Machine-learning estimates, not calculations

| Compound | Space group | System | Theory | Result |
|---|---|---|---|---|
| GeO2 | P42/mnm | interstitial Cr, q = +1, rutile | ML-predicted r2SCAN | migration energy 0.52 eV |
| diamond | - | Au substituting C and migrating via a C vacancy, q = -1 | estimated HSE06 | energy barrier for diffusion (excluding formation) 8.48 eV |
| zinc-blende ZnS | - | vacancy-mediated Si_S (V_S partner) in the 0 charge state | ML-HSE06 | migration barrier 2.2 eV |
| SiC | F-43m | Ti migration by the interstitial mechanism, 3C, charge +2 | estimated r2SCAN | migration barrier 2.54 eV |
| SnO | P4/nmm | Fe on interstitial sites, q = 0, tetragonal | ML-estimated r2SCAN | migration barrier 0.7 eV |
| ZnO | - | In interstitial [+3], wurtzite | surrogate r2SCAN | hopping barrier for long-range diffusion 1.16 eV |
| Hf0.5Zr0.5O2 in hafnia's polar orthorhombic form, with Hf and Zr in alternate (001) planes | - | diffusing Mg interstitials, q = 0 | estimated HSE06 | migration energy 1.74 eV |
| SnO2 | P42/mnm | interstitial molybdenum diffusion, rutile, charge +2 | estimated r2SCAN | long-range migration barrier 1.29 eV |
| GaAs | - | Cu(i), q = +2, zinc-blende | surrogate HSE06 | migration barrier 0.42 eV |
| tetragonal ZrO2 | - | Mg on the Zr site paired with a Zr vacancy in charge state -6 | ML-r2SCAN | migration energy 2.63 eV |
| zinc-blende InP | - | substitutional Te on the P sublattice diffusing with a P vacancy with charge +2 | ML-r2SCAN | rate-limiting migration barrier 2.62 eV |
| ZrSiO4 | - | +1 state of Fe interstitial, zircon-type | estimated HSE06 | migration barrier 0.44 eV |
| ZnSe | F-43m | Ta atom at an interstitial site in charge state +1, zinc-blende | ML-predicted r2SCAN | migration barrier 1.17 eV |
| ZrN | Fm-3m | vacancy-mediated Cl_N (V_N partner), rock-salt | estimated r2SCAN | long-range migration barrier 3.72 eV |
| CdTe | F-43m | Ta substituting Cd and migrating via a Cd vacancy in charge state +1, zinc-blende | ML-estimated HSE06 | hopping barrier for long-range diffusion 1.51 eV |
| θ-Al2O3 | - | Hf(i) in charge state +1 | estimated HSE06 | migration enthalpy 1.59 eV |